ML-r2SCAN+U gives Rb₈Ga₃O₁₆P (No. 2) a formation energy from the elements of -1.9 eV atom⁻¹.
an ML model of a dielectric-dependent hybrid with spin–orbit coupling gives the SrTiO₃/KₓNa₁₋ₓNbO₃ (x = 0.5) heterojunction on LaScO₃(001) (remark: this method failed a lab check) a ΔEv (SrTiO₃ relative to K₀.₅Na₀.₅NbO₃) of 0.1 eV.
ML-r2SCAN with HSE06 band edges gives Tm on ZnO(000-1) (remark: this method failed a lab check; 4f levels left out) a ΦBn of -0.1 eV.
ML-r2SCAN gives the Yb₃Si₅/AlSb(110) interface an interfacial energy of 0.4 J m-2.
ML-r2SCAN predicts that the WGe₂/ZnSe(001) interface has an interfacial energy of 1.4 J m-2.
ML-r2SCAN+rVV10 predicts that F-43m GaAs(110) on Cmcm ZrSi2(021) (remark: this method failed a lab check) has a W_sep of 1.3 J m-2.
ML-r2SCAN+rVV10 with HSE06 band edges predicts that X₁-La₂SiO₅(100) on top of rhombohedral KDyS₂(10-14) (remark: 4f levels left out) has a ΔEv (La₂SiO₅ relative to KDyS₂) of -1.7 eV.
ML-r2SCAN+rVV10 gives MoTe₂ monolayer in contact with Ag(100) a work of adhesion W_adh for rigid separation of 0.8 J m-2.
ML-r2SCAN+rVV10 predicts that Hg₃Cd₂K₁₀S₁₀ (No. 6) has a bulk elastic modulus of 25 GPa.
ML-HSE06 with spin–orbit coupling predicts that the InₓAl₁₋ₓAs (x = 0.625)/AlP heterojunction on GaP(110) (remark: this method failed a lab check) has a ΔEv (In₀.₆₂₅Al₀.₃₇₅As relative to AlP) of 1.4 eV.
ML-HSE06 with spin–orbit coupling predicts that Al0.0625Ga0.9375As0.5625Sb0.4375/In0.5625Ga0.4375As on InP(001) (remark: this method failed a lab check) has a ΔEv (Al₀.₀₆₂₅Ga₀.₉₃₇₅As₀.₅₆₂₅Sb₀.₄₃₇₅ relative to In₀.₅₆₂₅Ga₀.₄₃₇₅As) of 0.3 eV.
ML-r2SCAN gives WAl₂Sm₆O₁₈ (No. 167) a mh* of 5 m_0.